Machine-learning estimates, not calculations

When a NdGa2(10-11)/neodymium scandate (001) junction is calculated with ML-predicted r2SCAN+rVV10 (remark: this method failed a lab check: work of separation), the work per unit area to separate the interface into two free surfaces is 1.47 J m⁻².